Estimates, from a fitted model

Columns: ML-estimated band gap [electron volts]; ML-estimated thermal conductivity [W/(m K)]
AlCl4LuTe: 3.8, 0.94
TmMgAlO4: 6.7, 4.72
LiBiS1.5Te0.5: 0.58, 0.74
H5PbC2SeBrN6: 2.8, 1.15
Ce2CsNaSe4: 2.3, 1.07
ScB0.9P0.1O3: 5.8, 13.4
Rb2SnBr5.56I0.44: 2.4, 0.482
CsIn1.04O6W0.96: 3.4, 1.72
As2SbTe4 (#166): 0.49, 0.84
LiBr0.5Cl0.5 (#225): 7.9, 1.67
SrAl0.98Ga0.02SiH: 0.62, 4.29
Pd0.95Pt0.05SeS: 0.62, 12.5
GaSb0.05As0.95: 1.2, 18.6
K2V0.94Mo0.06AgS4: 1.8, 0.93
AsGaS4: 2.8, 2.74
NaMn0.85Fe0.15PO4: 4.1, 2.27
LaS3SeV: 1.3, 1.19
Li4.45Ga0.55TeO6: 4.7, 2.53
PbSi0.95Ge0.05O3: 4.1, 1.69
Ag2ZnGeS4: 2.5, 0.74
C4Li12N10SiSr3: 3.9, 2.92
Mg0.34Mn0.66SiN2 (Pna21): 3.7, 8.8
Y0.98Dy0.02PS4: 3.0, 2.01
Mn0.2TePb0.8: 0.46, 1.01